Neural-network predictions.

ML-r2SCAN run on orthorhombic Cd3BaO16 (space group Pnma) finished: CBM effective mass = 10.6 m_0
ML-HSE06 with spin–orbit coupling run on AlP0.75As0.25/In0.25Al0.75As0.875Sb0.125 heterojunction on a (001) AlAs0.75Sb0.25 substrate (remark: this method failed a lab check) finished: conduction band lineup (In0.25Al0.75As0.875Sb0.125 measured from AlAs0.25P0.75) = 0.57 eV
ML-r2SCAN run on monoclinic Rh3Pd3ScZr (space group Pm) finished: ΔHf = -0.71 eV atom⁻¹
ML-r2SCAN run on tetragonal LiK8Te (space group P4/nmm) finished: ΔHf = -0.33 eV atom⁻¹
ML-r2SCAN run on crystalline HfYN2 gate on amorphous HfSiO4 (remark: a learned potential made the glass) finished: work of separation W_sep without relaxation = 1.60 J m⁻²
ML-r2SCAN+rVV10 run on monolayer antimonene on PdBi2 finished: ideal work of separation (unrelaxed) = 0.35 J m⁻²
ML-HSE06 run on tetragonal ZnLa2BaS5 (space group I4/mcm), rubidium at the barium position (remark: further charges may be stable) finished: ε(0/+) − Ev = 0.18 eV
ML-RPBE run on (0001)-oriented trigonal Zn2AuK2 surface (space group P3m1) finished: Ead of H using RPBE = 0.02 eV
ML-r2SCANh run on orthorhombic Mg3Rb2Te4 (space group Ibam) (remark: without LO-TO splitting) finished: highest phonon wavenumber at q = 0 (without LO–TO splitting) = 311 cm⁻¹
ML-r2SCAN+rVV10 with HSE06 band edges run on PrMg2(100) (Fd-3m)/Mg3P2(110) (Ia-3) contact (remark: this method failed a lab check; 4f levels left out) finished: n-type SBH = 0.26 eV
ML-r2SCAN+U, with HSE06's ε∞ run on tetragonal VSr2Si2O8 (space group P4bm) finished: total (electronic + ionic) dielectric constant = 10.2
ML-r2SCAN run on SrMg3SiN4 (space group P42/m) finished: effective mass of holes = 2.00 m_0
ML-r2SCAN+rVV10 run on a-Zn–Ge–In–Ga–O (18.7 at.% Zn, 10.8 at.% Ge, 7.9 at.% In, 4.2 at.% Ga and 58.4 at.% O) (remark: a learned potential made the glass) finished: tensile modulus = 90 GPa
ML-r2SCAN run on trigonal NiHf2CeB (space group P-3m1) finished: G = 42.6 GPa
ML-r2SCAN+rVV10 with HSE06 band edges run on triclinic Sn2BaSb3F15 (space group P-1), fluorine-site vacancy, in the growth regime where the defect forms most readily (remark: further charges may be stable) finished: midgap formation energy = 0.82 eV
ML-r2SCAN with HSE06 band edges run on orthorhombic Nb2Bi2SrO9 (space group Cmc21), tungsten at the niobium position (remark: further charges may be stable) finished: ε(0/+) − Ev = 3.18 eV